Predictions of a model fitted to DFT for possibly hypothetical materials (not calculations)

ML-r2SCAN+rVV10 run on K3Na2AgP2 in Pnma, #62 finished: effective mass of electrons = 0.29 mₑ
ML-r2SCAN+rVV10 with HSE06 band edges run on MgCu2(110) (Fd-3m)/KH(100) (Fm-3m) contact (remark: this method failed a lab check) finished: barrier height ΦBn = 0.89 eV
ML-HSE06 run on Ag3SbO3 in R-3, #148 finished: estimated band gap Eg = 1.08 eV
ML-r2SCAN+rVV10 with HSE06 band edges run on P42/n Hf3Ge(100) on Cm InGa3N4(010) [wurtzite (11-20)] (remark: this method failed a lab check) finished: barrier height ΦBn = 0.26 eV
ML-r2SCAN+rVV10 run on amorphous B67N16Si17 at 2.272 g/cm³ (remark: a learned potential made the glass) finished: elastic modulus = 204 GPa
ML-r2SCAN run on LuFeSn in Pnma, #62 finished: shear modulus of elasticity = 43.7 GPa
ML-r2SCAN+U run on V2CoSiO6 in R-3m, #166 (remark: without LO-TO splitting) finished: highest-frequency Γ mode without LO–TO splitting = 841 cm-1
ML-HSE06 run on ZnB3O4(OH)3 in P21/c finished: high-frequency relative permittivity = 2.54